Output of a DFT surrogate:

Task: estimate the ML-DFT-r2SCAN result for the (210) surface of MnIrGa (P42/mnm).
Answer: surface energy 1.65 J m-2

Task: estimate the ML-DFT-r2SCAN result for Sn and As on each other's sites in BiSn2As (R-3m, rhombohedral) (charge: 0).
Answer: antisite pair formation energy (nearby sites) 0.32 eV

Q: What does ML-r2SCAN+U give for TcNbFeO6 (P-31c, trigonal)?
A: The formation energy per atom is -2.16 eV per atom.

Q: What does ML-HSE06, on the structure from r2SCAN give for Na7KS24 (Imm2, orthorhombic)?
A: The high-frequency relative permittivity is 3.76.

Q: What does ML-DFT-r2SCAN give for La8Rh7 (P-3m1)?
A: The formation energy per atom is -0.73 eV per atom.

Q: What does ML-DFT-r2SCAN give for a (2 1 0)-oriented surface of InCa2 (Pnma, orthorhombic)?
A: The work function Φ is 3.15 eV.

Q: What does ML-r2SCAN+rVV10 give for amorphous La78Ta22 oxide (remark: a learned potential made the glass)?
A: The E_form is -3.62 eV per atom.

Q: What does ML-r2SCAN+rVV10 give for K(110) on HfSiO4(100) (zircon structure) (remark: this method failed a lab check)?
A: The interface separation energy is 0.54 J m-2.